# A fitted model's guesses for materials that may not exist (not calculations)

ML-r²SCAN run on HfZn₂₆Pt [P-1, #2], (10-1) surface plane finished: γ_surf = 1.05 J/m^2
ML-r²SCAN run on La₄Pt₂Bi [Cmcm, #63], (110) surface plane finished: γ_surf = 0.77 J/m^2
ML-r²SCAN run on Ni₂CuP₂ [Cmcm, #63], (001) surface plane finished: γ_surf = 1.02 J/m^2
ML-r²SCAN+U+rVV10 run on Ti₆CrSn₃O₂₀ [C2/c, #15], (010) surface plane finished: γ_surf = 1.23 J/m^2
ML-r²SCAN+rVV10 run on TlNa₇(C₂O₄)₄ [P1, #1], (001) surface plane finished: γ_surf = 0.37 J/m^2
ML-r²SCAN run on Th₅PtO₁₂ [Pca2₁, #29], (100) surface plane finished: γ_surf = 1.28 J/m^2
ML-r²SCAN run on Cu3Mg2SbO6 [C2/m], (100) surface finished: γ_surf = 0.90 J/m^2
ML-r²SCAN run on ScC2Mo [F-43m], (111) surface finished: γ_surf = 1.98 J/m^2
ML-r²SCAN run on AgAu₃Sn₇ [R-3c, #167], (0001) surface plane finished: γ_surf = 0.50 J/m^2
ML-r²SCAN run on NiZrO3 [Cmmm], (110) surface finished: γ_surf = 0.98 J/m^2
ML-r²SCAN run on Sc₆Fe₂Pd [Immm, #71], (121) surface plane finished: γ_surf = 1.40 J/m^2
ML-r²SCAN run on TePt2Cu3 [P6/mmm], (0001) surface finished: γ_surf = 0.63 J/m^2
ML-r²SCAN run on Ti₂GaN [R-3m, #166], (0001) surface plane finished: γ_surf = 2.30 J/m^2
ML-r²SCAN run on Ti2Pd3Pt [Cmmm], (010) surface finished: γ_surf = 1.87 J/m^2
ML-r²SCAN+rVV10 run on LaYCoAlO₆ [Pc, #7], (010) surface plane finished: γ_surf = 1.93 J/m^2
ML-r²SCAN run on Sn₆GeO₈ [P6₃mc, #186], (11-20) surface plane finished: γ_surf = 0.32 J/m^2
ML-r²SCAN+rVV10 run on NaHgI₂ [P-1, #2], (010) surface plane finished: γ_surf = 0.19 J/m^2
ML-r²SCAN run on Ta₄BeInSi₆ [C222₁, #20], (201) surface plane finished: γ_surf = 1.93 J/m^2
ML-r²SCAN+rVV10 run on Ag₂SiTeS₂ [Imm2, #44], (010) surface plane finished: γ_surf = 0.37 J/m^2
ML-r²SCAN+rVV10 run on ThPt2Ge2 [P4/nmm], (100) surface finished: γ_surf = 1.45 J/m^2
ML-r²SCAN+rVV10 run on MnAgMg2Pd(PO4)2(SO4) [C2/c], (31-1) surface finished: γ_surf = 0.99 J/m^2
ML-r²SCAN run on Hg₄SrO₅ [I-4m2, #119], (100) surface plane finished: γ_surf = 0.38 J/m^2
ML-r²SCAN run on Pd2AuCu [Cmmm], (201) surface finished: γ_surf = 1.42 J/m^2
ML-r²SCAN run on Mg₂CoCu₃ [R-3m, #166], (20-25) surface plane finished: γ_surf = 1.57 J/m^2
ML-r²SCAN run on Ca₂Pt₄AuSi₃ [P-4m2, #115], (114) surface plane finished: γ_surf = 1.07 J/m^2
ML-r²SCAN run on Ti2NbRu3 [Pmma], (311) surface finished: γ_surf = 2.65 J/m^2
ML-r²SCAN run on ZnS (zinc monosulfide) [P4₂/mnm, #136], (001) surface plane finished: γ_surf = 0.50 J/m^2
ML-r²SCAN run on Sr3CaPu2N6 [C2/m], (11-2) surface finished: γ_surf = 0.72 J/m^2
ML-r²SCAN run on BiNi₂ [P4₂/mnm, #136], (001) surface plane finished: γ_surf = 0.28 J/m^2
ML-r²SCAN+rVV10 run on BaMgGe₄ [P1, #1], (1-11) surface plane finished: γ_surf = 0.76 J/m^2
ML-r²SCAN+rVV10 run on CaAgSCl [Pnma, #62], (010) surface plane finished: γ_surf = 0.53 J/m^2
ML-r²SCAN run on Zr₄ZnCd₃O₁₆ [P2, #3], (110) surface plane finished: γ_surf = 0.99 J/m^2